| compound | symmetry | method | result |
|---|---|---|---|
| InNiRhSn | I-4m2, No. 119 | ML-DFT-r2SCAN | absorptive part of the interband relative permittivity at 0.5 eV 37.1 |
| Cl16Cs3Hg2KSr2 | P2/m, No. 10 | ML-r2SCAN+rVV10 | cohesive energy of the solid 2.94 eV/atom |